Neural-network predictions.

hexagonal Cs3K6BiO7 (space group P6_3, No. 173) by ML-r²SCAN + spin-orbit coupling → valence-band spin-splitting energy 0.1 meV
monoclinic Y6RhP2S3 (space group C2/m, No. 12) by ML-DFT (r2SCAN) → fraction of incident sunlight absorbed by an opaque specimen 58 %